Machine-learning estimates for real and hypothetical materials (not first-principles results).

When AlNb2Ti3NaO13 (C2/m, No. 12) is calculated with ML-r²SCAN+U, the bulk elastic modulus is 133 GPa.
We ran ML-PBEsol on Sn3Pd11Ni2 (P4/mmm, No. 123) and found that its bulk elastic modulus is 182 GPa.
We ran ML-r2SCAN on AlTh4Ge (I422, No. 97) and found that its bulk elastic modulus is 75 GPa.
We ran ML-r2SCAN on Ag4Ta3 (I4/mmm, No. 139) and found that its bulk elastic modulus is 146 GPa.
When Ca2K2AsI3 (P-4m2, No. 115) is calculated with ML-r²SCAN+rVV10, the bulk elastic modulus is 20.8 GPa.
When GaPd2Ba (Pnma, No. 62) is calculated with ML-r²SCAN+rVV10, the bulk elastic modulus is 69 GPa.
When Sn4In7Cd4CrAs16 (I-4, No. 82) is calculated with ML-r²SCAN+rVV10, the bulk elastic modulus is 59 GPa.
We ran ML-r2SCAN on ZnLa2Te3 (P6_3/mmc, No. 194) and found that its bulk elastic modulus is 44.1 GPa.